- HgCdTe2 (space group Pmc21): ML-r2SCAN+rVV10 Debye temperature (Θ_D) 141 K
- Te6H9GdO9 (space group P21): ML-r2SCAN+rVV10 Debye temperature (Θ_D) 238 K
- Ba2Nb2O7 (space group P-1): ML-r²SCAN Debye temperature (Θ_D) 256 K
- TaAl2GaFe8 (space group P-3m1): ML-r²SCAN Debye temperature (Θ_D) 421 K